According to ML-r2SCAN, La5AgNi4 (F-43m) has a r.m.s. Fermi speed of 3.97 ×10⁵ m/s.